Estimated by a model fitted to DFT

Compound; Symmetry; Case; Functional; Remark; Result
C; Fd-3m; W_C substitutional defect as a nearest neighbour of N at an interstitial site; surrogate HSE06; shallow levels aren't counted; +1/0 level relative to the VBM 3.55 eV
θ-Al2O3; -; single Hf atom replacing Al next to interstitial Mn; ML-HSE06; -; reaction energy gain for Hf_Al(+1) + Mn_i(0) → Hf_Al–Mn_i(+1) 0.47 eV
m-HfO2; -; Ba substituting for Hf paired with a Mn atom occupying a Hf site; ML-HSE06; -; binding energy (positive if they attract) (Ba_Hf(-1) + Mn_Hf(0) → Ba_Hf–Mn_Hf(-1)) 1.24 eV
A-type La2O3; -; nearest-neighbor pair of an iron atom at an interstitial site and zirconium substituting for lanthanum; ML-predicted HSE06; -; complex binding energy for total charge -3 0.56 eV
ZrO2; P21/c; +2 state of interstitially diffusing Sn, monoclinic; surrogate r2SCAN; -; kinetic barrier to long-range diffusion 2.47 eV
InGaZnO4; P2/m; Fe at a site normally held by In adjacent to an empty O lattice site, an ordered alloy; ML-estimated HSE06; -; binding energy (positive if they attract) (Fe_In(-1) + v_O(0) → Fe_In–v_O(-1)) 0.3 eV
zinc-blende InP; -; B on In's site next to Li on In's site; surrogate HSE06; -; complex binding energy for total charge -1 0.14 eV
zinc-blende GaP; F-43m; Al occupying one Ga site adjacent to Mn at an interstitial site; surrogate HSE06; -; binding energy of the pair in charge state +1 0.16 eV
α-quartz SiO2; -; nearest-neighbour configuration of the Sb-on-Si substitution and C substituting for O; ML-predicted HSE06; shallow levels aren't counted; transition level for -1/-3 relative to the VBM 7.11 eV
4H-SiC; -; Ga-on-C substitution and the Si monovacancy on neighbouring sites; ML-predicted HSE06; shallow levels aren't counted; +1/0 thermodynamic level (from VBM) 1.02 eV
tetragonal SrTiO3; -; Ta-on-Ti substitution next to a single Y atom replacing Sr; surrogate HSE06; -; energy gain upon Ta_Ti(+1) + Y_Sr(+1) → Ta_Ti–Y_Sr(+2) -0.16 eV
Cu2O; Pn-3m; In on the Cu site next to a Zn_Cu substitution; ML-predicted HSE06; -; binding energy (positive if they attract) (In_Cu(0) + Zn_Cu(+1) → In_Cu–Zn_Cu(+1)) 0.17 eV
diamond cubic Si; Fd-3m; nearest-neighbor pair of interstitial potassium and an Au_Si substitution; ML-estimated HSE06; shallow levels aren't counted; ε(+1/0) above the valence band maximum 0.27 eV
CaF2; -; substitutional Cl on the F sublattice diffusing with a F vacancy in the -1 charge state, fluorite-type; ML-estimated r2SCAN; -; migration barrier 2.85 eV
rutile SnO2; -; magnesium atom occupying a tin site next to nitrogen on the oxygen site; estimated HSE06; -; neutral complex dissociation energy 1.71 eV
beta-Si3N4; P63/m; C on Si's site next to Ga on N's site; ML-predicted HSE06; shallow levels aren't counted; E(-1/-2) − E_VBM 3.8 eV
zinc-blende ZnTe; -; first-neighbour pair formed by Si on the Zn sublattice and the Li interstitial; estimated HSE06; shallow levels aren't counted; transition level below conduction band (+1/-1) 0.45 eV
β-Ga2O3; -; Se occupying one O site in the first coordination shell of an extra O atom between lattice sites; ML-predicted HSE06; -; defect-pair binding energy for Se_O(+2) + O_i(0) → Se_O–O_i(+2) 1.45 eV
wurtzite AlN; P63mc; Mn on Al's site next to Sn on Al's site; surrogate HSE06; -; defect-pair binding energy for Mn_Al(0) + Sn_Al(+1) → Mn_Al–Sn_Al(+1) 0.09 eV
diamond-cubic Ge; Fd-3m; substitutional Al on the Ge site with an interstitial Fe atom as its nearest neighbour; ML-estimated HSE06; shallow levels aren't counted; E(+1/0) − E_VBM 0.04 eV